The following values are all machine-learning estimates of the named functional's results, rather than calculations or measurements. Some random noise has been added.

ML-estimated HSE06 predicts the pairwise binding energy for P substituting for Cu as a nearest neighbour of a single S atom replacing O in cuprite Cu2O (remark: all defects neutral) to be 0.65 eV.
This section concerns the F_i defect and a single As atom replacing Sn side by side in rutile SnO2, whose binding energy (neutral pair relative to its separate neutral parts, positive if bound) in ML-estimated HSE06 is 2.86 eV.
Property: binding energy (separated minus paired, all defects neutral); system: a pair of adjacent defects in ZrO2 comprising the Pd-on-Zr substitution and an interstitial Ru atom; ML-estimated HSE06 value: 5.5 eV.
In ML-estimated HSE06, the neutral-state binding energy associated with the 1NN complex of Be substituting for Si with one Bi atom in place of a host O atom in hafnon, HfSiO4 is 6.8 eV.
Within ML-estimated HSE06, the pairing energy (isolated neutral defects minus neutral pair, positive if bound) for a single F interstitial adjacent to Ge at a site normally held by Ga in GaAs comes to 1.6 eV.
The defect binding energy (pair and separate parts all uncharged, positive means bound) obtained with ML-estimated HSE06 for the first-neighbour pair formed by the Zr-on-Zn substitution and Bi occupying one S site in ZnS is 2.91 eV.
Turning to the Zr-on-Mo substitution and the As-on-Se substitution side by side in monolayer MoSe2 (remark: all defects neutral), the ML-estimated HSE06 binding energy amounts to 0.7 eV.
The neutral binding energy (referenced to the two isolated neutral defects, positive if pairing is favoured) obtained with ML-estimated HSE06 for the nearest-neighbour configuration of an adsorbed Zn atom and the Se monovacancy in monolayer WSe2 is about 2.9 eV.
In the ML-estimated HSE06 description of Pt at an interstitial site and the Co-on-Zr substitution side by side in ZrO2, the binding energy (separated minus paired, all defects neutral) is about 5.4 eV.
The ML-estimated HSE06 functional places the binding energy (energy released when two neutral defects form a neutral pair) for an extra Mo atom between lattice sites paired with an extra Na atom between lattice sites at nearest-neighbour distance in CeO2 at 0.96 eV.
The ML-estimated HSE06 result for the pair binding energy (energy of the isolated neutral defects minus that of the neutral pair) of the nearest-neighbour configuration of interstitial Cl and the Mo_i defect in In2O3 is 3.2 eV.
Using ML-estimated HSE06, we find that the association energy (energy released on pairing, with all species neutral) for a defect pair in GaAs (F-43m) with Pd substituting for Ga next to Cr occupying one Ga site is 0.8 eV.
The ML-estimated HSE06 value of the pairing energy (isolated neutral defects minus neutral pair, positive if bound) for an interstitial Fe atom paired with an interstitial Zn atom at nearest-neighbour distance in bulk 2H-WS2 is 1.5 eV.
In the case of the first-neighbour pair formed by the Cr_i defect and Li substituting for Ge in GeO2 (P3121), the neutral complex binding energy from ML-estimated HSE06 is 9.4 eV.
The ML-estimated HSE06 functional places the defect binding energy (pair and separate parts all uncharged, positive means bound) for substitutional Al on the Ca site directly beside Zn substituting for Ca in CaF2 at 1.4 eV.
